Surrogate-model predictions

crystal & theory & remark & result \\
\hline
InVO₄(010) with a Rb₂Se(111) overlayer & surrogate r²SCAN+rVV10 & - & ideal work of separation (W_sep) 0.48 J/m2 \\
HfB₁₂(111) with a Hf₂S(0001) overlayer & surrogate r²SCAN+rVV10 & - & ideal work of separation (W_sep) 6.28 J/m2 \\
Sn(100) deposited on HfSi₂(101) (C49 structure) & surrogate r²SCAN+rVV10 & this method has passed no lab check, and failed one on pairs that react & separation work 1.53 J/m2 \\
PtSn(101̄0) with an AlB2-type YSi₂(101̄1) overlayer & surrogate r²SCAN+rVV10 & - & ideal work of separation (W_sep) 1.57 J/m2 \\